At the ML-r2SCAN level, Cs2MgF4 in Pnma shows a θ_D of 201 K.
At the ML-r2SCAN level, monoclinic Na2CsF4 in P21/c shows a θ_D of 252 K.
At the ML-r2SCAN level, PdAl3 in Pnma shows a θ_D of 430 K.
At the ML-r2SCAN level, tetragonal ZnAu2GaSi in P4/nmm shows a θ_D of 181 K.